monoclinic CuHf₂P₃Pd₂Ta₂ in P2/c by ML-r²SCAN → stiffness coefficient c44 94.4 GPa
monoclinic Ag₂Fe₅LiS₉ in C2 by ML-r²SCAN → maximum local magnetic moment 3.47 μB
rhombohedral Ba₂O₆PoSi in R3 by ML-HSE → predicted smallest direct gap 3.93 eV
AgAuF₄ (110) [I4/mcm] on Si (111) [Fd-3m] by ML-r2SCAN+rVV10 with HSE06 band edges → CBO (film relative to the substrate) 0.24 eV